To the reader: each result here is what a machine-learned model estimates the named functional would give, not a calculation or measurement. Some random noise has been added.

If surrogate r2SCAN is used for CoAl(110) on ε-TaN-type TaN(11-20) with 14.0 F atoms per square nanometre trapped beneath the film (remark: not checked against measurements), the resulting work of adhesion (energy per area to part the interface into relaxed surfaces, leaving the impurity where the energy is lower) is 0.21 J/m².
Within surrogate HSE06, the neutral-state binding energy for one Ru atom in place of a host Si atom and substitutional Ca on the Si site side by side in silicon comes to 1.9 eV.
The surrogate HSE06 prediction for the binding energy (cost of moving the two defects far apart, all species neutral) of a single Se atom replacing Ge as a nearest neighbour of an extra vanadium atom between lattice sites in SiGe is 1.4 eV.
The interface segregation energy (referenced to the dopant inside the semiconductor, negative if the best interface site attracts it) obtained with surrogate r2SCAN for a single As atom replacing Ge at the junction of ZrGe2 (C49) and Ge(001) (remark: an idealized interface) is about -1.40 eV.
The surrogate r2SCAN data give the relaxed work of adhesion for an overlayer of Sn(100) on LiF(001) (rock salt structure) with C at 0.25 monolayer coverage at the buried interface (remark: not checked against measurements) as about 0.0 J/m².
We consider the nearest-neighbour configuration of a single In atom replacing Si and interstitial Zr in ZrSiO4, for which the surrogate HSE06 defect-pair binding energy (all species neutral, positive for attraction) is about 7.48 eV.
Within surrogate HSE06, the pair stabilization energy (energy saved by combining two neutral defects into a neutral complex) for an interstitial C atom next to the Te-on-O substitution in wurtzite ZnO comes to -0.1 eV.
The surrogate r2SCAN number for the relaxed work of adhesion of the Au(111)/MoN-ended MoN(11-20) (δ-MoN structure) stack with 5.4 atoms of H per square nanometre between the layers (remark: not checked against measurements) is 1.0 J/m².
Modelling In occupying one Ge site directly beside a substitutional W atom in germanium with surrogate HSE06, one finds that the pair binding strength (energy by which the neutral pair lies below its separate neutral constituents) is 0.0 eV.
Q: What is the surrogate r2SCAN+rVV10 relaxed work of adhesion for rock salt-type HfC(001) covered first with 3.7 atoms/nm² of N and then with Sn(100) (remark: this method has passed no lab check, and failed one on pairs that react)? A: about 1.1 J/m².
Method: surrogate r2SCAN; property: segregation energy (final minus initial energy as the dopant leaves the semiconductor interior for the best interface site); structure: an interface between VN and Si(110) containing Al at a site normally held by Si (remark: an idealized interface); value: about -1.98 eV.
Surrogate r2SCAN+rVV10 relaxed interfacial work of separation for the Mo(110)/ζ-Fe2N-type W2C(111) interface with S at 8.2 atoms per nm² (remark: this method has passed no lab check, and failed one on pairs that react): 1.75 J/m².
